compound  symmetry  case  method  remark  result
Be3W on top of a-ZrO2  -  -  ML-DFT (r2SCAN)  a learned potential made the glass  work of adhesion W_ad for rigid separation 3.41 J m-2
RbSiHSe3  C2/m  -  ML-r²SCAN+rVV10  -  B_0 15.9 GPa
AgCd2InSe4  I-42m  Y incorporated on the Cd sublattice  ML-r²SCAN+rVV10 with HSE06 band edges  further charges may be stable  (+1/0) CTL above the VBM 1.19 eV
amorphous Sb52Al35Y13 oxynitride with 5% N  -  -  ML-DFT (r2SCAN)  a learned potential made the glass  per-atom formation energy -2.37 eV/atom
AsSe2  P21  neutral Se vacancy, selenium-rich environment  ML-r²SCAN+rVV10  -  defect formation energy 0.69 eV
Sr6La2Ge3W2N14  C2  Li incorporated on the Sr sublattice  ML-r²SCAN+rVV10 with HSE06 band edges  further charges may be stable  (0/-1) CTL above the VBM 0.57 eV
BiIrO3  Pc  (010) surface  ML-r²SCAN+rVV10  -  vacuum work function 4.76 eV
monolayer ZrS2 in contact with PdTe2  -  -  ML-r²SCAN+rVV10 with HSE06 band edges  this method failed a lab check  n-type Schottky barrier 0.30 eV